Estimates, from a fitted model

Each compound, then its ML-estimated highest optical mode frequency [wavenumbers]
Cs6Hf3Tl2F20 | 541
hexagonal BaReF9 (P63/mmc) | 801
CaSmAgS3 | 286
RbLiCl2 | 265
ZnAg2F4 | 486
MgZn2S3 | 369
Sr2GaHN2 | 1665
GeBrO | 770
Na2Mn3GaO8 | 686
K3NdCr3Br15 | 271
AlZn9SbAs6 | 316
C2RhLi2 | 1646
Ba3Ta2ZnSe9 | 270
Bi2GeSe4 | 191
RbPSrO4 | 1069
Bi0.21Sb1.79Te3 | 161
Zr7NiCl12 | 355
NH4SeH | 3041
Sr3Al3TaSi2O14 | 1035
NaGeNO | 885
Tm3VO7 | 846
K2NaFeBr6 | 231
Li2CaCBrO3 | 1574
ZnCS3 | 1179
SbS | 302
SrPrGaO4 | 656
Fe2PtO4 | 687
K3Nb2Br9 | 275
Al0.539Nb2.9W0.1Te4 | 343
Er2SnSe5 | 223
NiAsSe3 | 298
LiFeVHO5 | 1699